{"compound": "Tm2Ni2Zn", "space_group": "P-1", "method": "ML-DFT (r2SCAN)", "daylight through a 10 nm film [%]": 24.9}
{"compound": "V3WCr", "space_group": "C2/m", "method": "ML-DFT (r2SCAN)", "reflectance (650 nm) [%]": 57.9}